Machine-learning estimates, not calculations

Calculations on Au(111)/GeO2(110) (rutile structure) with estimated r2SCAN+rVV10 (remark: this method failed a lab check: a work of adhesion's change between two substrates) yield a work of separation of 0.64 J/m2.
With estimated r2SCAN+rVV10, we obtain for Fddd TiGe2(001) on R-3m Sb2Te3(0001) (remark: this method failed a lab check: work of separation) a work of separation of 0.72 J/m2.
Calculations on Y(0001)/LaAlO3(10−10) (rhombohedral perovskite structure) with estimated r2SCAN+rVV10 (remark: this method failed a lab check: a work of adhesion's change between two substrates) yield a work of separation of 1.91 J/m2.
Calculations on rhombohedral Bi2GeTe4(0001) on tetragonal BaTe2(100) with estimated r2SCAN+rVV10 yield a work of separation of 0.37 J/m2.
Calculations on trigonal HfTe2(0001) on orthorhombic Si2N2O(110) with estimated r2SCAN+rVV10 (remark: this method failed a lab check: work of separation) yield a work of separation of 0.47 J/m2.
With estimated r2SCAN+rVV10, we obtain for monoclinic Ni3Sn4(100) on hexagonal Tb(0001) a work of separation of 3.41 J/m2.
Calculations on tetragonal Pt3Ge(101) on hexagonal Re(10-11) with estimated r2SCAN+rVV10 yield a work of separation of 5.13 J/m2.
Calculations on cubic CrN(100) on orthorhombic YF3(010) with estimated r2SCAN+rVV10 yield a work of separation of 0.61 J/m2.
Calculations on hexagonal Mg(10-11) on rhombohedral RbTbSe2(10-14) with estimated r2SCAN+rVV10 (remark: this method failed a lab check: work of separation) yield a work of separation of 0.55 J/m2.
With estimated r2SCAN+rVV10, we obtain for cubic YH2(111) on antifluorite Ir2P(110) a work of separation of 2.75 J/m2.
With estimated r2SCAN+rVV10, we obtain for cubic LaZn(110) on tetragonal W5Si3(101) a work of separation of 3.05 J/m2.
With estimated r2SCAN+rVV10, we obtain for cubic KZnF3(100) on tetragonal Ca2ZnN2(001) a work of separation of 1.1 J/m2.
With estimated r2SCAN+rVV10, we obtain for hexagonal Ti2AlC(0001) on hexagonal AlB2(0001) a work of separation of 7.16 J/m2.
With estimated r2SCAN+rVV10, we obtain for cubic SrTiO3(110) on tetragonal InGaP2(112) [zincblende (110)] a work of separation of 1.22 J/m2.
With estimated r2SCAN+rVV10, we obtain for AgMg(110) on ZrO2(101) (tetragonal zirconia structure) (remark: this method failed a lab check: a work of adhesion's change between two substrates) a work of separation of 0.96 J/m2.
Calculations on C49 ZrSi2(021) on tetragonal W2B(101) with estimated r2SCAN+rVV10 yield a work of separation of 4.04 J/m2.
Calculations on SiO2(001) (I-42d) on 4H-CdBr2(0001) with estimated r2SCAN+rVV10 yield a work of separation of 0.48 J/m2.
Calculations on orthorhombic FeSe2(010) on palmierite-type Ba3P2O8(0001) with estimated r2SCAN+rVV10 yield a work of separation of 0.32 J/m2.
With estimated r2SCAN+rVV10, we obtain for 1T'-MoTe2(001) on rhombohedral RbTmS2(10-14) (remark: this method failed a lab check: work of separation) a work of separation of 0.33 J/m2.
With estimated r2SCAN+rVV10, we obtain for P-3m1 BaMg2P2(10-11) on Fd-3m C(111) a work of separation of 1.55 J/m2.
With estimated r2SCAN+rVV10, we obtain for hexagonal MoC(10-10) on A15 Nb3Au(100) a work of separation of 4.63 J/m2.
With estimated r2SCAN+rVV10, we obtain for tetragonal Pd4S(100) on orthorhombic Ca2SnO4(010) (remark: this method failed a lab check: work of separation) a work of separation of 2 J/m2.
Calculations on tetragonal TiAl3(112) on orthorhombic KAuO2(010) with estimated r2SCAN+rVV10 (remark: this method failed a lab check: work of separation) yield a work of separation of 0.28 J/m2.
With estimated r2SCAN+rVV10, we obtain for hexagonal Co(0001) on marcasite-type CuSe2(010) a work of separation of 2.16 J/m2.
Calculations on Cu(001)/RhSi(001) (FeSi structure) with estimated r2SCAN+rVV10 (remark: this method has passed no lab check, and failed one on pairs that react) yield a work of separation of 2.86 J/m2.
Calculations on Li(110)/LaB6(111) (calcium hexaboride structure) with estimated r2SCAN+rVV10 (remark: this method has passed no lab check, and failed one on pairs that react) yield a work of separation of 1.43 J/m2.
Calculations on cubic YMg(111) on cubic LaMg(111) with estimated r2SCAN+rVV10 yield a work of separation of 2.35 J/m2.
Calculations on MAX-phase V2GaC(0001) on cubic Fe3O4(111) with estimated r2SCAN+rVV10 yield a work of separation of 3.94 J/m2.
Calculations on Heusler Co2MnGe(110) on hexagonal Nb3S4(10-10) with estimated r2SCAN+rVV10 yield a work of separation of 1.98 J/m2.
With estimated r2SCAN+rVV10, we obtain for hexagonal Sc5Ge3(10-10) on CrB-type TaB(010) a work of separation of 3.95 J/m2.
With estimated r2SCAN+rVV10, we obtain for Fm-3m ThSe(100) on Fm-3m RbF(100) (remark: this method failed a lab check: work of separation) a work of separation of 0.42 J/m2.
With estimated r2SCAN+rVV10, we obtain for cubic SrO(100) on orthorhombic SrCaGe(001) a work of separation of 0.64 J/m2.